* HfVPd2 (space group #166): ML-r²SCAN estimated band gap 0.00 eV
* Ga2SbAs (space group #115), N at the Sb position (N_{Sb}): ML-r2SCAN+rVV10 with HSE06 band edges (remark: further charges may be stable) (0/-) CTL above the VBM 0.73 eV
* Ir(111)/Ta-ended Ta2AlC(0001): ML-r2SCAN+rVV10 (remark: this method failed a lab check) separation work 6.50 J/m²
* Ta8Ru (space group #148): ML-optB86b-vdW ΔH_f -0.10 eV/atom
* vuagnatite (CaAlSiO4(OH)): ML-r²SCAN estimated band gap 6.26 eV
* Bi2TeSe6 (space group C2/m), Se vacancy, in the growth that favours it most: ML-r2SCAN with HSE06 band edges (remark: further charges may be stable) defect formation enthalpy with the Fermi energy at midgap 0.50 eV
* FeGa4Os2H13 (space group #194), Ga antisite on the Fe site (Ga_{Fe}): ML-r2SCAN with HSE06 band edges (remark: further charges may be stable) (+/0) CTL above the VBM 1.17 eV
* Hf0.8Pb0.2O1.8 glass: ML-r2SCAN with HSE06's shift (remark: a learned potential made the glass; this method failed a lab check) estimated Tauc gap energy E_T 4.07 eV